Values estimated by a neural network for materials that may not exist.

ML-r2SCAN gives tetragonal Ra2FeNpO6 (space group I4/mmm) (remark: without LO-TO splitting) a maximum zone-center phonon frequency (no LO-TO splitting) of 685 cm^-1. ML-r2SCAN, from the Fermi surface gives Sc6Fe2Ru (space group Immm) an average plasma frequency of 1.57 eV. ML-r2SCAN predicts that the (0001) surface of Cu5As2 (space group R-3m) has a surface energy σ of 0.47 J m⁻². ML-r2SCAN gives tetragonal Hf4TiSn3 (space group I4/mcm) a plasma frequency of 2.26 eV. ML-r2SCAN+rVV10 gives La4CBiN (space group P-6) a plasma frequency of 2.27 eV. ML-RPBE predicts that rhombohedral Co3AuC2(0001) surface (space group R-3m) has an Ead of H using RPBE of 0.02 eV. ML-r2SCAN+rVV10 gives Ag(001) on top of rock salt-structured TiC(110) (remark: this method failed a lab check) a work of separation of 2.37 J m⁻². ML-r2SCAN+U+rVV10 predicts that monoclinic InFeC2O7 (space group C2/c) has an estimated Eg of 2.50 eV. ML-r2SCAN with hybrid band edges predicts that a GaN channel with a Sc0.6Si0.4O1.7 dielectric (remark: a learned potential made the glass; this method failed a lab check) has a conduction-band offset ΔEc (insulator minus the semiconductor) of 2.78 eV. ML-HSE06+D3 gives triclinic Ba6ScTa6SbO25 (space group P1) an estimated Eg of 4.32 eV. an ML model of the study of a defect (r2SCAN+rVV10, against HSE06's band edges) gives chlorine at an interstitial site in rhombohedral As2Te2S (space group R-3m) (remark: further charges may be stable) an E_form (mid-gap Fermi level, growth conditions favoring the defect) of 1.69 eV. ML-r2SCAN+rVV10 gives tetragonal Sb6SO(112) surface (space group P4mm) a WF of 4.36 eV. ML-r2SCAN predicts that orthorhombic La2Rh7P4 (space group Pmn21) has an estimated Eg of 0.00 eV. ML-r2SCAN+rVV10 predicts that Ca(111) on top of matlockite-structured LaOCl(001) (remark: this method failed a lab check) has a work of separation of 0.41 J m⁻². ML-r2SCAN+rVV10 with HSE06 band edges gives a rhombohedral YOF(0001)/rhombohedral AgScO2(01-12) junction a valence band step from the substrate to the film of -1.58 eV. ML-r2SCAN+rVV10 predicts that P12O25 (space group Pmn21) has a bulk modulus K of 48.3 GPa. ML-r2SCAN+rVV10 gives the orthorhombic Sr2Sn(001)/cubic MgSc2S4(100) interface (remark: this method failed a lab check) a work of separation of 1.26 J m⁻². ML-r2SCAN gives orthorhombic LaMgAl(112) surface (space group Imma) a WF of 3.32 eV. ML-r2SCAN+U gives Cu2Si2NiGeO9 (space group Fddd) a modulus of rigidity of 60 GPa. ML-HSE06 + spin-orbit coupling predicts that the AlAsSb (Sb fraction 0.5)/InAsP (P fraction 0.1875) heterojunction on a (001) InP substrate (remark: this method failed a lab check) has a conduction band step from the first layer to the second layer of -0.98 eV. an ML model of a dielectric-dependent hybrid + spin-orbit coupling predicts that the K0.5Na0.5NbO3/K0.5Ag0.5NbO3 heterojunction on a (001) La0.5Y0.5ScO3 substrate (remark: this method failed a lab check) has a conduction band step from the first layer to the second layer of -0.03 eV. ML-HSE06 predicts that trigonal Cs2LiRhI6 (space group P-3m1) has an estimated Eg of 2.06 eV. ML-r2SCAN+rVV10 gives a-(TiO2)0.519(Al2O3)0.235(SiO2)0.247 (remark: a learned potential made the glass) an energy of formation ΔEf of -3.18 eV per atom. ML-r2SCAN and r2SCAN+rVV10 gives tetragonal NaCaSb (space group P4/nmm) a high-frequency dielectric constant ε∞ of 7.23. ML-r2SCAN+rVV10 predicts that Ta(110) on top of TaN(10−10) (tungsten carbide type) (remark: this method failed a lab check) has a work of separation of 4.05 J m⁻². ML-r2SCAN+rVV10 gives Ag(001) on top of rutile-structured RuO2(101) (remark: this method failed a lab check) a work of separation of 1.37 J m⁻². ML-r2SCAN gives cubic Ca2MgHf3O9 (space group P213) a ΔHf of -3.53 eV per atom. ML-r2SCAN+rVV10 gives monoclinic ordered Rb0.6Cs0.4I (space group C2/m) a hole effective mass mp* of 3.4 m_e. ML-r2SCAN+rVV10 predicts that monolayer GaTe on VSe2 has an unrelaxed work of adhesion of 0.26 J m⁻². ML-r2SCAN gives the Ta–Ga antisite pair in tetragonal TaV2Ga2Pd4 (space group P4/mmm) (charge: 0) a ΔE for site exchange of a nearby atom pair of 0.57 eV. ML-r2SCAN+rVV10 gives Cs3Rb3Y2Bi4S12 (space group P2/c) an average electron effective mass of 0.45 m_e. ML-r2SCAN gives the (100) surface of InSi3N5 (space group Pna21) an E_vac − E_VBM of 5.76 eV.